# Neural-network predictions for real and hypothetical materials (not calculations)

Calculations on the (10$\bar{1}$3) surface of cobalt tin molybdenum telluride Co$_{8}$Sn$_{4}$MoTe$_{8}$ (space group P6$_{3}$/mmc) with ML-r2SCAN+rVV10 yield a work function of 4.55 eV.